Calculated results with some random noise added

Calculations on O replacing a C atom beside N on the C site in C (Fd-3m) with approximate HSE06 yield a ε(0/-1) referenced to the valence band edge of 4.12 eV.

With approximate HSE06, we obtain for diffusing Sb interstitials in charge state -1 in Si3N4 (β-phase) a rate-limiting migration barrier (along [0 0 1]) of 0.25 eV.

With approximate HSE06, we obtain for a nearest-neighbor pair of interstitial H and a Mn_Ga substitution in wurtzite GaN (P63mc) a Fermi-level-dependent binding energy at the valence band's top of -0.34 eV.

Calculations on the first-neighbour pair formed by substitutional Ta on the Hf site and a single Sn atom replacing Hf in baddeleyite-type HfO2 with approximate HSE06 yield a complex binding energy for total charge +1 of 0.06 eV.

Calculations on the Si-on-Al substitution in the first coordination shell of the N_O substitutional defect in rhombohedral perovskite LaAlO3 with approximate HSE06 yield an energy lowering upon pairing, N_O(0) + Si_Al(+1) → N_O–Si_Al(+1) of 0.09 eV.

Calculations on the O_i defect next to N at a site normally held by Ge in diamond-cubic Ge with approximate HSE06 yield a charge-conserving binding energy for N_Ge(0) + O_i(0) → N_Ge–O_i(0) of 0.5 eV.

With approximate HSE06, we obtain for the first-neighbour pair formed by the Ga_i defect and Ca substituting for Ga in monoclinic Ga2O3 a binding energy of the pair in charge state +2 of 1.59 eV.

Calculations on a single Si atom replacing In with substitutional Al on the In site as its nearest neighbour in cubic In2O3 with approximate HSE06 (remark: the host may rearrange around Al_In–Si_In(+3)) yield a pair binding energy (Al_In(+1) + Si_In(+1) + h⁺ → Al_In–Si_In(+3)) of 0.71 eV.

Calculations on a nearest-neighbor pair of B on the Si site and B at a Si site in zinc-blende SiGe (F-43m) (an ordered alloy) with approximate HSE06 (remark: B_Si–B_Si(-2) can rearrange into a lower defect; B_Si(-1) can rearrange into a lower defect) yield a binding energy of the neutral pair of -0.18 eV.

With approximate r2SCAN, we obtain for the +3 state of interstitial La in Si (Fd-3m) (diamond-cubic) (remark: At the highest saddle the closed shell isn't the lowest electronic state; If the spin changes on the way, to 2 unpaired electrons, the barrier in r2SCAN could be as low as 0.94 eV; If the spin changes on the way, to 2 unpaired electrons, the barrier in HSE06 could be as low as 1.17 eV) an energy barrier for diffusion (excluding formation) (in all three dimensions) of 1.13 eV.

Calculations on the B_C substitutional defect adjacent to the P_Si substitutional defect in 4H-SiC (P63mc) with approximate HSE06 yield a transition level above valence band (+1/0) of 0.2 eV.

Calculations on a nearest-neighbor pair of a V_Al vacancy and a Si_Al substitution in wurtzite AlN with approximate HSE06 yield a charge transition level (-1/-2) below the conduction band minimum of 2.57 eV.

With approximate HSE06, we obtain for the +2 state of the S interstitial in InGaZnO4 (P2/m) (ordered crystalline) an activation energy for migration (along [0 1 0]) of 1.57 eV.

With approximate HSE06, we obtain for a vacancy left by a missing S atom directly beside O on the S sublattice in bulk 2H-WS2 a binding energy (attraction positive) for O_S(0) + v_S(-1) → O_S–v_S(-1) of 0.42 eV.

With approximate HSE06, we obtain for the C_O-V_O complex in monoclinic ZrO2 (P21/c) a Fermi-level-dependent binding energy at mid-gap of -0.01 eV.

Calculations on La substituting for Ca next to Na occupying one Ca site in fluorite CaF2 with approximate HSE06 (remark: the host may rearrange around La_Ca–Na_Ca(-2)) yield a CBM-referenced depth of ε(-1/-2) of 0.33 eV.

With approximate HSE06, we obtain for Cr migration by the interstitial mechanism in WSe2 (P63/mmc) (bulk 2H, charge +1, unpaired electrons: 5) a rate-limiting migration barrier (within the (0 0 1) plane) of 0.74 eV.

Calculations on C occupying one Si site adjacent to a single Hf atom replacing Si in α-quartz SiO2 (P3221) with approximate HSE06 (remark: C_Si–Hf_Si can rearrange into a lower defect) yield a fixed-charge binding energy for C_Si(0) + Hf_Si(0) → C_Si–Hf_Si(0) of 0.68 eV.

With approximate HSE06, we obtain for the Ga_Hf-W_Hf pair in Hf0.5Zr0.5O2 in hafnia's polar orthorhombic form, with Hf and Zr in alternate (001) planes (remark: a level of Ga_Hf–W_Hf may be missing) a binding energy (positive if they attract) (Ga_Hf(-1) + W_Hf(0) → Ga_Hf–W_Hf(-1)) of -0.23 eV.

With approximate r2SCAN, we obtain for the Nb_Pt–V_Pt complex in Pt (fcc) (remark: The lowest form has the vacancy as far from the guest as the definition allows, so they may repel, and be kept together only by the definition) a rate-limiting migration barrier (in all three dimensions) of 1.87 eV.

Calculations on P_int^+1 in cuprite Cu2O with approximate r2SCAN (remark: At the highest saddle the closed shell isn't the lowest electronic state) yield an activation energy for migration (in all three dimensions) of 1.59 eV.

Calculations on the O-on-N substitution and one C atom in place of a host B atom side by side in BN (F-43m) with approximate HSE06 yield a stabilization energy of the pair in C_B(0) + O_N(+1) → C_B–O_N(+1) of 1.86 eV.

With approximate HSE06, we obtain for a Hf_La substitution paired with silicon at a lanthanum site in hexagonal La2O3 (remark: the host may rearrange around Hf_La–Si_La(+5)) a pair binding energy at total charge +5 of 0.97 eV.

Calculations on Ar interstitial in the 0 charge state in wurtzite ZnO with approximate r2SCAN yield a kinetic barrier to long-range diffusion (within the (0 0 1) plane) of 0.95 eV.